| Crystal | Symmetry | Method | Result |
|---|---|---|---|
| TmVGe | P4/nmm, No. 129 | ML-r2SCAN meta-GGA | elastic tensor component C$_{33}$ 195 GPa |
| NiInBi | F-43m, No. 216 | ML-r2SCAN meta-GGA | ΔH$_{f}$ (incl. SOC) 0.0 eV/atom |